These calculated values have been blurred a little, so none is exact

A complex of aluminum replacing hafnium and tantalum replacing hafnium in monoclinic hafnium oxide was studied in approximate HSE06, where its binding energy (positive if they attract) (Al_Hf(-1) + Ta_Hf(-1) → Al_Hf–Ta_Hf(-2)) equals 0.2 eV.
Vacancy-assisted diffusion of substitutional nitrogen on silicon sites in 3C-silicon carbide (1+ charge state, unpaired electrons: 2) was studied in approximate HSE06 (remark: In r2SCAN a form with the empty site further from the guest, or the host further rearranged, lies up to 0.4 eV below the lowest compact form; In r2SCAN the search met a form with two or more host atoms on other elements' sites, 6.0 eV under the path's top; The r2SCAN search in 128 sites also met a path whose top is at only about 4.5 eV), where its migration barrier (in all three dimensions) equals 6 eV.